Surrogate-model predictions

compound; theory; remark; result
hexagonal palladium monotelluride (101̄0) grown on orthorhombic gold(III) oxide (110); ML-r2SCAN+rVV10; this method failed a lab check: work of separation; work of separation (WoS) 2.18 J/m^2
cubic yttrium dihydride (111) grown on C15 NdMg₂(111); ML-r2SCAN+rVV10; -; work of separation (WoS) 1.46 J/m^2
cubic HoTl(100) grown on tetragonal Si₃Ge(112) [diamond structure (110)]; ML-r2SCAN+rVV10; this method failed a lab check: work of separation; work of separation (WoS) 3.06 J/m^2
tetragonal silver tetrafluoroaurate (100) grown on perovskite calcium stannate (010); ML-r2SCAN+rVV10; -; work of separation (WoS) 1.2 J/m^2
fcc copper(100) grown on monoclinic Pd₇Se₂(001); ML-r2SCAN+rVV10; -; work of separation (WoS) 2.85 J/m^2
cubic strontium sulfide (100) grown on rhombohedral RbPrSe₂(101̄1); ML-r2SCAN+rVV10; -; work of separation (WoS) 0.31 J/m^2
hexagonal Ta₂AlC(0001) grown on cubic tetrairon nitride (111); ML-r2SCAN+rVV10; -; work of separation (WoS) 5.36 J/m^2
trigonal Ag₂BaS₂(0001) grown on trigonal lanthanum oxide (011̄1); ML-r2SCAN+rVV10; -; work of separation (WoS) 0.78 J/m^2
Fm-3m Ag(110) on I-42d CdSnAs2(110); ML-r2SCAN+rVV10; this method failed a lab check: work of separation; work of separation (WoS) 1.19 J/m^2
P42/mnm MoO2(001) on Cmcm HfSi2(010); ML-r2SCAN+rVV10; -; work of separation (WoS) 2.81 J/m^2
Pb(001) on AlF3(01−12) (rhombohedral trifluoride structure); ML-r2SCAN+rVV10; this method failed a lab check: a work of adhesion's change between two substrates; interfacial cleavage energy 0.25 J/m^2
Fd-3m YRh2(110) on Cmcm ZrSi2(010); ML-r2SCAN+rVV10; -; work of separation (WoS) 4.55 J/m^2